Learned estimates of DFT results for real and hypothetical materials (not simulated directly):

ML-HSE06 + SOC predicts that In0.9375Ga0.0625As0.8125Sb0.1875/In0.5Al0.5As0.75Sb0.25 on InAs(001) (remark: this method failed a lab check) has a hole barrier from In0.9375Ga0.0625As0.8125Sb0.1875 into In0.5Al0.5As0.75Sb0.25 of 0.17 eV.
ML-HSE06 + SOC predicts that the In0.375Ga0.625As0.25P0.75/Al0.75Ga0.25As0.875P0.125 heterojunction grown on GaAs(001) (remark: this method failed a lab check) has a hole barrier from In0.375Ga0.625As0.25P0.75 into Al0.75Ga0.25As0.875P0.125 of 0.16 eV.
ML-HSE06 + SOC gives Si0.0625Ge0.9375/Si0.71875Ge0.28125 on Si0.25Ge0.75(001) (remark: this method failed a lab check) a hole barrier from Si0.0625Ge0.9375 into Si0.71875Ge0.28125 of 0.46 eV.
ML-HSE06 + SOC gives the HgCdTe (Hg content 68.75%)/MgTe heterojunction grown on Zn0.375Cd0.625Te(001) (remark: this method failed a lab check) a hole barrier from Hg0.6875Cd0.3125Te into MgTe of 1.07 eV.
ML-HSE06 + SOC gives the InP/AlAsSb (Sb content 43.75%) heterojunction grown on AlAs0.875Sb0.125(001) (remark: this method failed a lab check) a hole barrier from InP into AlAs0.5625Sb0.4375 of -0.45 eV.
ML-HSE06 + SOC gives the Al0.25Ga0.75As0.8125P0.1875/Al0.6875Ga0.3125As0.4375P0.5625 heterojunction grown on GaAs(110) (remark: this method failed a lab check) a hole barrier from Al0.25Ga0.75As0.8125P0.1875 into Al0.6875Ga0.3125As0.4375P0.5625 of 0.38 eV.
ML-HSE06 + SOC gives the AlPSb (Sb content 62.5%)/AlAsSb (Sb content 50%) heterojunction grown on In0.1875Ga0.8125As(001) (remark: this method failed a lab check) a hole barrier from AlP0.375Sb0.625 into AlAs0.5Sb0.5 of 0.06 eV.
ML-HSE06 + SOC predicts that the Si0.5625Ge0.34375Sn0.09375/SiGe (Ge content 84.375%) heterojunction grown on GaAs0.5P0.5(110) (remark: this method failed a lab check) has a hole barrier from Si0.5625Ge0.34375Sn0.09375 into Si0.15625Ge0.84375 of -0.18 eV.
ML-HSE06 + SOC gives the InAs/AlAsSb (Sb content 25%) heterojunction grown on InP(001) (remark: this method failed a lab check) a hole barrier from InAs into AlAs0.75Sb0.25 of 0.30 eV.
ML-HSE06 + SOC predicts that the In0.875Ga0.125P0.4375Sb0.5625/In0.5Al0.5As0.5625Sb0.4375 heterojunction grown on GaAs(001) (remark: this method failed a lab check) has a hole barrier from In0.875Ga0.125P0.4375Sb0.5625 into In0.5Al0.5As0.5625Sb0.4375 of 0.30 eV.
ML-HSE06 + SOC gives the In0.25Ga0.75As0.4375P0.5625/AlGaAs (Al content 56.25%) heterojunction grown on GaAs(001) (remark: this method failed a lab check) a hole barrier from In0.25Ga0.75As0.4375P0.5625 into Al0.5625Ga0.4375As of 0.10 eV.
ML-HSE06 + SOC gives the AlGaAs (Al content 81.25%)/In0.4375Al0.5625As0.375P0.625 heterojunction grown on In0.125Al0.875Sb(001) (remark: this method failed a lab check) a hole barrier from Al0.8125Ga0.1875As into In0.4375Al0.5625As0.375P0.625 of 0.15 eV.